Approximate values: calculated results with some random noise added.

In this work, the conduction band offset of the film with respect to the substrate for SrCu₂O₂ (100)/HfO₂ (010) (Pbca) at the approximate r²SCAN+rVV10 with HSE06 band edges level is about -1.5 eV.
Approximate r²SCAN+rVV10 puts the interface separation energy for a V₃Ge (100)/ThSe (100) junction at about 1.67 J/m^2.
This section concerns the (N_O–Ca_Ga) defect complex in β-Ga₂O₃ (C2/m), whose metastable triple donor level (3+/2+) above E_v in approximate r2SCAN is about 0.4 eV.
Here the metastable transition level (3-/4-) below E_c for the (W_Hf–Si_Hf) defect complex in monoclinic HfZrO₄ (Pc, long-range-ordered alloy) (remark: some electrons of Si_Hf–W_Hf(-3) may be the host's own) is given by approximate HSE06 as 0.5 eV.
[approximate r2SCAN] The acceptor level (0/-) above E_v for the point defect V_B in c-BN is 1.7 eV.
Within approximate HSE06, the binding energy E_b for neutral defects (energy cost of separating the pair) for the (Te_As–Si_Al) defect complex in zinc-blende AlAs comes to 1.02 eV.
The table lists the approximate HSE06 binding energy E_b for neutral defects (energy cost of separating the pair) for N on O's site next to a vacancy of O in bixbyite In2O3 (Ia-3) as about 2.1 eV.
Note that the approximate HSE06+SOC valence band offset of the first layer with respect to the second layer for InAs/Al0.125Ga0.875As0.3125Sb0.6875 on InAs(110) is -0.5 eV.
Based on approximate HSE06, the binding energy E_b for neutral defects (energy cost of separating the pair) for the (Naᵢ–S_O) defect complex in alpha-quartz SiO₂ is estimated at about 0.21 eV.
Checked the approximate HSE06 metastable double acceptor level (-/2-) above E_v for the (Sr_Hf–S_O) defect complex in monoclinic HfO₂ and got 2.33 eV.
For N replacing As at the interface between AlAs and the GaAs(001) substrate (1.56 x 10^14 cm^-2), the E(As site, bulk AlAs) − E(main interface site) expected from approximate r2SCAN is 0.0 eV.
Method: approximate r²SCAN+rVV10 with HSE06 band edges; property: valence band offset of the film with respect to the substrate; structure: Lu₂O₃ (110)/ZnTe (110); value: -2.13 eV.
If you need the segregation energy E_seg from the bulk for the B-on-Si defect in atomic layer 3 (site 1, next to 4 Si atoms) of the Si/amorphous Ti₀.₅₀Si₀.₅₀ junction, sample 21, approximate r²SCAN (VASP, relaxed) gives -0.25 eV.
Our approximate r2SCAN estimate of the E_seg at the most stable site for tellurium in aluminum at 450 K is about -1.60 eV.
The entry for diffusion of tantalum-site tungsten via tantalum vacancies in WC-type TaN (P6̄m2) records the approximate r2SCAN maximum saddle-point energy of jumps in which the solute moves as 2.25 eV.
The value we adopt for the approximate r2SCAN binding energy E_b for C_S⁻ + P_S⁻ -> (C_S-P_S)²⁻ (energy cost of separating the pair) of the (P_S–C_S) defect complex in 2H-MoS₂ (remark: C_S–P_S(-2) has its parts in two layers) is about -0.02 eV.
